| crystal | space group | method | remark | result |
|---|---|---|---|---|
| orthorhombic TiW$_{2}$Re(112) slab | #71 | ML-PBEsol | - | WF 4.81 eV |
| Fddd Sc2Se3(001) on Fm-3m MgO(100) | - | ML-r²SCAN+rVV10 with HSE06 band edges | - | VBM of the film relative to the substrate 2.29 eV |
| monoclinic ZnTiTa$_{2}$O$_{8}$ | #3 | ML-r²SCANh | - | high-frequency dielectric constant ε$_{∞}$ 4.99 |
| amorphous S$_{69}$Se$_{28}$Te$_{3}$ | - | ML-r²SCAN with HSE06's shift | a learned potential made the glass; this method failed a lab check | predicted Tauc-plot optical bandgap 1.93 eV |